Estimates for ideal, clean interfaces

Q: What does ML-predicted r2SCAN+rVV10 give for a Pm-3n niobium-tin(110)/Fm-3m lead telluride (110) stack (remark: this method failed a lab check: work of separation)?
A: The work of separation is 2.43 J m-2.

Task: estimate the ML-predicted r2SCAN+rVV10 result for a P4/nmm zirconium monosulfide (001)/P4/mmm iron platinum (101) stack.
Answer: work of separation 1.46 J m-2